# Learned estimates of DFT results (not first-principles results)

At the ML-r²SCAN+rVV10 level, amorphous Hf86Nb14 oxide (remark: a learned potential made the glass) shows a formation energy per atom (E_form) of -3.61 eV per atom.
At the ML-r²SCAN+rVV10 level, Ba12La45Se43 glass (remark: a learned potential made the glass) shows a formation energy per atom (E_form) of -1.67 eV per atom.
At the ML-r²SCAN+rVV10 level, SiO2-La2O3-ZrO2-B2O3 glass (16.4 mol% ZrO2, 9.4 mol% La2O3 and 7.6 mol% B2O3, balance SiO2) (remark: a learned potential made the glass) shows a formation energy per atom (E_form) of -3.14 eV per atom.
According to ML-r²SCAN, amorphous Fe77Co19P4 (remark: a learned potential made the glass) has a formation energy per atom (E_form) of 0.05 eV per atom.
At the ML-r²SCAN+rVV10 level, non-crystalline Ge27In12Sr61 (remark: a learned potential made the glass) shows a formation energy per atom (E_form) of -0.37 eV per atom.
According to ML-r²SCAN+rVV10, Y0.85Si0.15OxNy glass (N/(N+O) = 0.07) (remark: a learned potential made the glass) has a formation energy per atom (E_form) of -3.57 eV per atom.
According to ML-r²SCAN+rVV10, SiO2-B2O3-PbO-Al2O3 glass (19 mol% PbO, 10.7 mol% B2O3 and 8.3 mol% Al2O3, balance SiO2) (remark: a learned potential made the glass) has a formation energy per atom (E_form) of -2.74 eV per atom.
At the ML-r²SCAN+rVV10 level, Zr0.87La0.13OxNy glass (N/(N+O) = 0.2) (remark: a learned potential made the glass) shows a formation energy per atom (E_form) of -3.26 eV per atom.
At the ML-r²SCAN+rVV10 level, CaO-SiO2-Al2O3 glass (41.7 mol% SiO2 and 4.2 mol% Al2O3, balance CaO) (remark: a learned potential made the glass) shows a formation energy per atom (E_form) of -3.24 eV per atom.
According to ML-r²SCAN+rVV10, Si0.83Zr0.11Ba0.06OxNy glass (N/(N+O) = 0.47) (remark: a learned potential made the glass) has a formation energy per atom (E_form) of -2.09 eV per atom.
At the ML-r²SCAN+rVV10 level, amorphous B70Si17Fe13 oxide (remark: a learned potential made the glass) shows a formation energy per atom (E_form) of -2.58 eV per atom.
At the ML-r²SCAN+rVV10 level, amorphous O54Y46 oxide (remark: a learned potential made the glass) shows a formation energy per atom (E_form) of -3.31 eV per atom.
According to ML-r²SCAN, non-crystalline Fe15Ni59Si26 (remark: a learned potential made the glass) has a formation energy per atom (E_form) of -0.28 eV per atom.
According to ML-r²SCAN+rVV10, ZnO-SnO2-Ga2O3 glass (26.3 mol% SnO2 and 5.3 mol% Ga2O3, balance ZnO) (remark: a learned potential made the glass) has a formation energy per atom (E_form) of -1.67 eV per atom.
At the ML-r²SCAN+rVV10 level, Si0.76La0.24OxNy glass (N/(N+O) = 0.55) (remark: a learned potential made the glass) shows a formation energy per atom (E_form) of -2.09 eV per atom.
According to ML-r²SCAN+rVV10, Ga8In19S66Te7 glass (remark: a learned potential made the glass) has a formation energy per atom (E_form) of -0.37 eV per atom.